Machine-learning estimates, not calculations

Calculations on Cr migration by the interstitial mechanism in Ga2O3 in C2/m (β-phase, charge 0) with estimated HSE06 yield a migration barrier of 0.4 eV.